Machine-learning estimates, not calculations

We ran ML-predicted r2SCAN+rVV10 on R-3c Al2O3(01-12) on P-3m1 BaMg2P2(10-11) and found that its work of separation is 0.84 J/m². When a film of TiIr3 (100) on Co2FeAl (110) is calculated with ML-predicted r2SCAN+rVV10, the work of separation is 5.13 J/m². We ran ML-predicted r2SCAN+rVV10 on a film of Rh2P (100) on Ru5Si3 (110) and found that its work of separation is 4.93 J/m². We ran ML-predicted r2SCAN+rVV10 on a film of Cu3Al (100) on SrTl (111) and found that its work of separation is 1.79 J/m². We ran ML-predicted r2SCAN+rVV10 on a film of CoCr2O4 (110) on GdScO3 (001) and found that its work of separation is 3.15 J/m². When a film of MoSi2 (001) on NaInSe2 (11-20) is calculated with ML-predicted r2SCAN+rVV10 (remark: this method failed a lab check: work of separation), the work of separation is 1.07 J/m². We ran ML-predicted r2SCAN+rVV10 on a film of AgI (100) on cubic GaN (110) and found that its work of separation is 0.53 J/m². When a film of CdAs2O6 (10-12) on HfO2 (001) (Pbca) is calculated with ML-predicted r2SCAN+rVV10, the work of separation is 1.4 J/m². We ran ML-predicted r2SCAN+rVV10 on I41/amd Mo2N(100) on I4/mmm ZrH2(101) and found that its work of separation is 3.04 J/m². We ran ML-predicted r2SCAN+rVV10 on a film of BaPd (010) on Cd2GeAs4 (001) (remark: this method failed a lab check: work of separation) and found that its work of separation is 0.93 J/m². We ran ML-predicted r2SCAN+rVV10 on a film of Ta5Si3 (101) on TbMg (110) and found that its work of separation is 2.67 J/m². We ran ML-predicted r2SCAN+rVV10 on a film of Tl (0001) on ZrB12 (110) and found that its work of separation is 1.52 J/m². When a film of AlB2-type YSi2 (10-10) on IrP3 (100) is calculated with ML-predicted r2SCAN+rVV10 (remark: this method failed a lab check: work of separation), the work of separation is 2.02 J/m². We ran ML-predicted r2SCAN+rVV10 on Pm-3m SrTiO3(100) on I-42d ZnGeAs2(110) and found that its work of separation is 0.59 J/m². When Os (0001) bonded to N-terminated Ti3AlN (001) (antiperovskite structure) is calculated with ML-predicted r2SCAN+rVV10 (remark: this method has passed no lab check, and failed one on pairs that react), the work of separation is 4.49 J/m². We ran ML-predicted r2SCAN+rVV10 on a film of NiB (110) on cubic C (110) (remark: this method failed a lab check: work of separation) and found that its work of separation is 4.33 J/m². When a film of ScAs (100) on ZrSiSe (001) is calculated with ML-predicted r2SCAN+rVV10, the work of separation is 0.37 J/m². When Fd-3m Ge(111) on I4/mmm Ba2HfS4(001) is calculated with ML-predicted r2SCAN+rVV10, the work of separation is 0.77 J/m². When a film of Ag (111) on FePd (101) is calculated with ML-predicted r2SCAN+rVV10, the work of separation is 2.63 J/m². When R-3m SrSn2As2(0001) on Fm-3m LiCl(100) is calculated with ML-predicted r2SCAN+rVV10 (remark: this method failed a lab check: work of separation), the work of separation is 0.26 J/m². We ran ML-predicted r2SCAN+rVV10 on a film of RhF3 (10-14) on NaH (100) and found that its work of separation is 3.07 J/m². When a film of Ti2AlN (0001) on HfN (100) is calculated with ML-predicted r2SCAN+rVV10, the work of separation is 2.83 J/m². We ran ML-predicted r2SCAN+rVV10 on C2/c GdNbO4(010) on I-42d MgGeAs2(100) and found that its work of separation is 0.64 J/m². When Pb(111) on Ta2O5(100) (B-type pentoxide structure) is calculated with ML-predicted r2SCAN+rVV10 (remark: this method failed a lab check: a work of adhesion's change between two substrates), the work of separation is 0.41 J/m².